Machine-learning estimates, not calculations

tetragonal YB4(001)/body-centered cubic Na(111) was studied in ML-predicted r²SCAN+rVV10, where its interface separation energy equals 2.12 J/m².

Mo(110) bonded to TiSi-terminated Mn5Si3-type Ti5Si3(0001) was studied in ML-predicted r²SCAN+rVV10 (remark: this method has passed no lab check, and failed one on pairs that react), where its work of interfacial separation per unit area equals 4.5 J/m².

tetragonal GeO2(100)/antifluorite K2S(110) was studied in ML-predicted r²SCAN+rVV10, where its interface separation energy equals 0.56 J/m².

FeB-type TiB(101)/TiSi2(111) (Fddd) was studied in ML-predicted r²SCAN+rVV10, where its interface separation energy equals 3.73 J/m².

hexagonal Cr2AlC(10-10)/hexagonal Tc(10-11) was studied in ML-predicted r²SCAN+rVV10, where its interface separation energy equals 3.51 J/m².

Within ML-predicted r²SCAN+rVV10, rhombohedral Ti2O3(0001)/cubic Laves phase YRh2(111) is found to have an interface separation energy of 2.67 J/m².

Within ML-predicted r²SCAN+rVV10, Pb(111) bonded to Si-terminated A15-type Mo3Si(110) (remark: this method has passed no lab check, and failed one on pairs that react) is found to have a work of interfacial separation per unit area of 1.28 J/m².

tetragonal ZrSiS(001)/antifluorite Na2Te(111) was studied in ML-predicted r²SCAN+rVV10 (remark: this method failed a lab check: work of separation), where its interface separation energy equals 0.27 J/m².